Estimates, from a fitted model

ML-estimated Vickers hardness [GPa]
GaPO3.9S0.1: 6.5
ZrNi2Ge: 6.1
Ag3Si: 3.73
Hf2ZrPtAu3As4: 4.07
Cu2Si: 6.3
Pt3.06Rh2.94: 0.75
Pb3Ir0.7Eu0.3: 1.56
CaB2: 15.1
Ba2CaGa3As3: 3.01
HfNbNi: 7.9
Tb0.95Sc0.05B6: 23.5
hexagonal Sc0.85Cl0.15 (space group No. 194): 1.60
LiBrO3: 2.56
orthorhombic Dy4Rh13C4 (space group No. 65): 4.23
Fe0.98Ni0.02P: 7.9
Mn2O: 7.1
CeV3: 3.08
Bi3.08Te1.96S0.92Se0.04: 0.88
Ba2Sn(InO3)2: 5.3
cubic NbCrHf (space group No. 229): 5.0
Ti0.19Hf0.81C: 28.9
Cr3Ge5Pt4: 4.25
CsCeZrTe5: 1.63
V3.1Ge0.9: 8.0
Li4GdMgZn22Cu: 4.85
Ti6C5: 19.5
KCuS: 1.12
Pr2SmNbO7: 7.7
HfTa4B5: 26.3
Mo0.25Te0.75: 1.89
W0.082Ti0.738Mo0.1Al1.08: 5.3
BRu3: 10.4